Calculated results with some random noise added

{"formula": "GaP", "sg": "F-43m", "case": "B migration by the interstitial mechanism, zinc-blende, charge +1", "xc": "approximate hybrid DFT (HSE06)", "migration barrier (in all three dimensions) [eV]": 1.12}
{"formula": "monoclinic Al2O3 (aluminum oxide)", "sg": "C2/m", "case": "Ca–vacancy pair moving on the Al sublattice, θ-phase, net charge -4", "xc": "approximate DFT (r2SCAN)", "remark": "r2SCAN's barrier changed by +0.33 eV from the smaller supercell to the larger, so it may not be converged in the cell's size", "migration barrier (along [0 1 0]) [eV]": 2.54}